Surrogate-model predictions

When the As-on-O substitution with Zr on the In sublattice as its nearest neighbour in bixbyite In2O3 (Ia-3) is calculated with estimated HSE06 (remark: shallow levels aren't counted), the location of ε(+6/+4) above the valence band edge is 0.97 eV. When fluorine hopping via vacancies in Sc2O3 (Ia-3) (bixbyite, on O's site, paired with a vacancy of O, charge +1) is calculated with estimated r2SCAN, the kinetic barrier to long-range diffusion is 2.67 eV. When interstitial Be beside substitutional Si on the Hf sublattice in monoclinic HfO2 (P21/c) is calculated with surrogate HSE06 (remark: shallow levels aren't counted), the (-1/-2) level measured from the valence band maximum is 5.24 eV. We ran surrogate HSE06 on As on Al's site next to I on O's site in α-Al2O3 and found that its defect-pair binding energy for As_Al(+2) + I_O(+1) → As_Al–I_O(+3) is -0.24 eV. We ran surrogate HSE06 on Cl at a site normally held by As directly beside the Te_As substitutional defect in zinc-blende GaAs (F-43m) and found that its binding energy of the neutral pair is 0.3 eV. When a single Ga atom replacing Si adjacent to substitutional B on the Si site in diamond cubic Si is calculated with ML-HSE06, the binding energy of the complex formed via B_Si(-1) + Ga_Si(-1) + h⁺ → B_Si–Ga_Si(-1) is -0.02 eV. When N(Si) diffusing via V(Si), q = -1 in 4H-SiC is calculated with estimated r2SCAN, the activation energy for migration is 6.31 eV. When the nearest-neighbour configuration of the C_O substitutional defect and a single Sn atom replacing La in rhombohedral LaAlO3 is calculated with ML-predicted HSE06, the binding energy for C_O(-1) + Sn_La(+1) → C_O–Sn_La(0) is 1.31 eV.